Approximate values from a learned model for materials that may not exist (not first-principles results):

ML-r²SCAN with HSE06's shift run on amorphous Si67Sr24B9 oxide (remark: a learned potential made the glass; this method failed a lab check) finished: optical constant n at 633 nm = 1.55
ML-r²SCAN with HSE06's shift run on amorphous Si43Al29Zr14Sr14 oxide (remark: a learned potential made the glass; this method failed a lab check) finished: optical constant n at 633 nm = 1.65
ML-r²SCAN with HSE06's shift run on amorphous P42B27Si16Ta15 oxynitride with 5% N (remark: a learned potential made the glass; this method failed a lab check) finished: optical constant n at 633 nm = 1.64
ML-r²SCAN with HSE06's shift run on amorphous Al52La33Ni8Ta7 oxynitride with 23% N (remark: a learned potential made the glass; this method failed a lab check) finished: optical constant n at 633 nm = 2.01
ML-r²SCAN with HSE06's shift run on amorphous Al41Hf30Y29 oxynitride with 18% N (remark: a learned potential made the glass; this method failed a lab check) finished: optical constant n at 633 nm = 2.01
ML-r²SCAN with HSE06's shift run on glassy Si-Al-O-N (cation ratio Si:Al = 56:44, N/(N+O) = 0.5) (remark: a learned potential made the glass; this method failed a lab check) finished: optical constant n at 633 nm = 1.83
ML-r²SCAN with HSE06's shift run on amorphous La86Hf14 oxynitride with 48% N (remark: a learned potential made the glass; this method failed a lab check) finished: optical constant n at 633 nm = 2.44
ML-r²SCAN with HSE06's shift run on glassy TeTiBiSiOx (Te:Ti:Bi:Si = 71:15:10:4) (remark: a learned potential made the glass; this method failed a lab check) finished: optical constant n at 633 nm = 2.20
ML-r²SCAN with HSE06's shift run on amorphous Si48N29B23 oxynitride with 50% N (remark: a learned potential made the glass; this method failed a lab check) finished: optical constant n at 633 nm = 1.89
ML-r²SCAN with HSE06's shift run on glassy SnGaNbOx (Sn:Ga:Nb = 72:17:11) (remark: a learned potential made the glass; this method failed a lab check) finished: optical constant n at 633 nm = 2.06
ML-r²SCAN with HSE06's shift run on glassy Al-Ca-B-O-N (cation ratio Al:Ca:B = 74:18:8, N/(N+O) = 0.07) (remark: a learned potential made the glass; this method failed a lab check) finished: optical constant n at 633 nm = 1.69
ML-r²SCAN with HSE06's shift run on glassy La-Mg-O-N (cation ratio La:Mg = 62:38, N/(N+O) = 0.13) (remark: a learned potential made the glass; this method failed a lab check) finished: optical constant n at 633 nm = 2.11
ML-r²SCAN with HSE06's shift run on amorphous Ni69La31 oxide (remark: a learned potential made the glass; this method failed a lab check) finished: optical constant n at 633 nm = 2.07
ML-r²SCAN with HSE06's shift run on glassy TiTaNbOx (Ti:Ta:Nb = 38:33:29) (remark: a learned potential made the glass; this method failed a lab check) finished: optical constant n at 633 nm = 2.23
ML-r²SCAN with HSE06's shift run on amorphous Mg46Hf43Al11 oxide (remark: a learned potential made the glass; this method failed a lab check) finished: optical constant n at 633 nm = 1.89
ML-r²SCAN with HSE06's shift run on glassy TiBSiOx (Ti:B:Si = 35:35:30) (remark: a learned potential made the glass; this method failed a lab check) finished: optical constant n at 633 nm = 1.74